A machine-learned model estimated all of the following values to approximate the stated functional; they are not calculations or measurements. Some random noise has been added.

Entry for an interface holding 6.7 C atoms per square nanometre between Pb(111) and La₂SiO₅(100) (X1 oxyorthosilicate type) (remark: this method failed a lab check: a work of adhesion's change between two substrates): surrogate r2SCAN+rVV10 interfacial work of separation (both surfaces relaxed, impurity retained by the one that binds it more strongly) = 0.39 J m-2.
The entry for Nb(110) on YF₃(010) (β-YF3 type) with 6.0e14 C atoms per square centimetre between them (remark: this method failed a lab check: a work of adhesion's change between two substrates) records the surrogate r2SCAN+rVV10 relaxed work of adhesion as 0.9 J m-2.
With surrogate r2SCAN+rVV10, the work of separation after relaxation for an interface holding N at a coverage of 0.11 ML between Nb(110) and HfO₂(101) (tetragonal zirconia structure) (remark: this method failed a lab check: a work of adhesion's change between two substrates) is 2.1 J m-2.
The surrogate DFT-HSE06 value of the binding energy Eb for neutral defects (positive means attraction) for Mg on Si's site next to interstitial Pt in zinc-blende SiGe (F-43m, an ordered alloy) is 1.69 eV.
Using surrogate DFT-HSE06, we find that the binding energy (positive if they attract) (between neutral defects) for B on Si's site next to B on Si's site in zinc-blende SiGe (F-43m, an ordered alloy) is 0.1 eV.
With exchange and correlation described by surrogate DFT-HSE06, the trap binding energy (last interstitial only, all species neutral, positive if trapped) for α-germanium containing the Zn interstitial attached to the vacancy-dopant cluster Bi4V is 1.6 eV.
